Estimates for ideal, clean interfaces

Task: estimate the ML-predicted r²SCAN+rVV10 result for Cmcm YGe3(001) on P63/mmc Be(0001).
Answer: interfacial work of separation 2 J m-2

Q: What does ML-predicted r²SCAN+rVV10 give for rutile RuO2 (101) covered by hexagonal NbAu2 (10-10)?
A: The interfacial work of separation is 4.84 J m-2.

Q: What does ML-predicted r²SCAN+rVV10 give for bcc V (110) covered by tetragonal Ni3P (101)?
A: The interfacial work of separation is 4.74 J m-2.

Q: What does ML-predicted r²SCAN+rVV10 give for orthorhombic BaNb2O6 (001) covered by stannite Ag2ZnSnS4 (110)?
A: The interfacial work of separation is 0.8 J m-2.

Q: What does ML-predicted r²SCAN+rVV10 give for monoclinic MoO2 (10-1) covered by C15 YPt2 (110)?
A: The interfacial work of separation is 2.79 J m-2.

Task: estimate the ML-predicted r²SCAN+rVV10 result for fcc Ag (110) covered by hexagonal AlB2 (10-12).
Answer: interfacial work of separation 1.98 J m-2

Task: estimate the ML-predicted r²SCAN+rVV10 result for tetragonal NbP (101) covered by orthorhombic Pt2Ge3 (100).
Answer: interfacial work of separation 3.49 J m-2

Q: What does ML-predicted r²SCAN+rVV10 give for trigonal BaMg2As2 (0001) covered by hexagonal YCu5 (0001) (remark: this method failed a lab check: work of separation)?
A: The interfacial work of separation is 1.48 J m-2.

Task: estimate the ML-predicted r²SCAN+rVV10 result for SiO2 (101) [P41212] covered by trigonal CaMg2Bi2 (0001).
Answer: interfacial work of separation 1.89 J m-2

Task: estimate the ML-predicted r²SCAN+rVV10 result for Zr (0001) bonded to Ta-terminated TaN (0001) (ε-TaN type) (remark: this method has passed no lab check, and failed one on pairs that react).
Answer: interfacial work of separation 4.74 J m-2

Q: What does ML-predicted r²SCAN+rVV10 give for hexagonal K3Bi (10-10) covered by rhombohedral Tl2O (0001)?
A: The interfacial work of separation is 0.33 J m-2.

Task: estimate the ML-predicted r²SCAN+rVV10 result for Pm-3n V3Ge(100) on I41md TaP(001).
Answer: interfacial work of separation 5.46 J m-2

Q: What does ML-predicted r²SCAN+rVV10 give for tetragonal Zr3GeO8 (101) covered by fcc Au (110) (remark: this method failed a lab check: work of separation)?
A: The interfacial work of separation is 1.02 J m-2.

Q: What does ML-predicted r²SCAN+rVV10 give for tetragonal ZnGa2S4 (100) covered by AlB2-type YSi2 (11-20) (remark: this method failed a lab check: work of separation)?
A: The interfacial work of separation is 0.52 J m-2.

Task: estimate the ML-predicted r²SCAN+rVV10 result for R-3m RbSmS2(11-20) on P-3m1 La2O3(01-11).
Answer: interfacial work of separation 1.01 J m-2

Task: estimate the ML-predicted r²SCAN+rVV10 result for rhombohedral LaAlO3 (10-14) covered by orthorhombic NiGe (101) (remark: this method failed a lab check: work of separation).
Answer: interfacial work of separation 1.32 J m-2

Q: What does ML-predicted r²SCAN+rVV10 give for α-Ga (100) covered by trigonal Sb2Te (0001)?
A: The interfacial work of separation is 0.65 J m-2.

Task: estimate the ML-predicted r²SCAN+rVV10 result for orthorhombic Pb2OClF (010) covered by tetragonal SnF4 (001).
Answer: interfacial work of separation 0.24 J m-2

Q: What does ML-predicted r²SCAN+rVV10 give for tetragonal ZrH2 (101) covered by CsCl-type PrCd (111)?
A: The interfacial work of separation is 1.49 J m-2.

Q: What does ML-predicted r²SCAN+rVV10 give for trigonal BaMg2Bi2 (0001) covered by cubic BaF2 (110)?
A: The interfacial work of separation is 0.79 J m-2.

Q: What does ML-predicted r²SCAN+rVV10 give for fcc Cu (111) covered by bcc Cr (111)?
A: The interfacial work of separation is 2.96 J m-2.

Q: What does ML-predicted r²SCAN+rVV10 give for tetragonal CoPt (101) covered by monoclinic TaAs2 (10-1)?
A: The interfacial work of separation is 2.44 J m-2.

Task: estimate the ML-predicted r²SCAN+rVV10 result for Pm-3m TiRu(110) on Pbcn FeAl3Si2(110).
Answer: interfacial work of separation 3.77 J m-2

Q: What does ML-predicted r²SCAN+rVV10 give for monoclinic TaON (100) covered by orthorhombic Sb2Se3 (100)?
A: The interfacial work of separation is 0.34 J m-2.

Task: estimate the ML-predicted r²SCAN+rVV10 result for Fm-3m CaO(100) on Fm-3m Li3Sb(100).
Answer: interfacial work of separation 0.95 J m-2

Q: What does ML-predicted r²SCAN+rVV10 give for Pb(001) on Si2N2O(110) (sinoite structure) (remark: this method failed its lab check)?
A: The interfacial work of separation is 0.82 J m-2.

Q: What does ML-predicted r²SCAN+rVV10 give for orthorhombic CaZrO3 (100) covered by hexagonal Hf5Si3 (10-10) (remark: this method failed a lab check: work of separation)?
A: The interfacial work of separation is 2.46 J m-2.

Task: estimate the ML-predicted r²SCAN+rVV10 result for trigonal MgAl2C2 (0001) covered by orthorhombic Zr3AlN (001) (remark: this method failed a lab check: work of separation).
Answer: interfacial work of separation 2.3 J m-2

Task: estimate the ML-predicted r²SCAN+rVV10 result for orthorhombic BaMgF4 (010) covered by post-perovskite CaPtO3 (110).
Answer: interfacial work of separation 0.91 J m-2

Task: estimate the ML-predicted r²SCAN+rVV10 result for Pm-3m NdZn(111) on P63/mmc MgMoN2(0001) (remark: this method failed a lab check: work of separation).
Answer: interfacial work of separation 2.55 J m-2

Task: estimate the ML-predicted r²SCAN+rVV10 result for cubic CdSe (110) covered by hexagonal Nb2GaC (10-10) (remark: this method failed a lab check: work of separation).
Answer: interfacial work of separation 0.96 J m-2

Q: What does ML-predicted r²SCAN+rVV10 give for Fm-3m Na2O(111) on R-3m SrCN2(11-20)?
A: The interfacial work of separation is 0.49 J m-2.